| formula | method | ideal work of separation (unrelaxed) [J m-2] |
|---|---|---|
| single-layer WSSe (S side down) on a Pd(100) electrode | ML-r2SCAN+rVV10 | 1.5 |
| single-layer SnS on a Ta(100) electrode | ML-r2SCAN+rVV10 | 5.0 |
| single-layer PdSe$_{2}$ on a PdBi$_{2}$ electrode | ML-r2SCAN+rVV10 | 0.4 |
| single-layer MoS$_{2}$ on a Zr(0001) electrode | ML-r2SCAN+rVV10 | 3.0 |
| monolayer InSe on IrTe2 | ML-r2SCAN+rVV10 | 0.3 |
| single-layer MoS$_{2}$ on an In(101) electrode | ML-r2SCAN+rVV10 | 0.5 |
| single-layer WS$_{2}$ on a Ni(100) electrode | ML-r2SCAN+rVV10 | 1.5 |
| single-layer WSSe (S side down) on a Mo(110) electrode | ML-r2SCAN+rVV10 | 1.6 |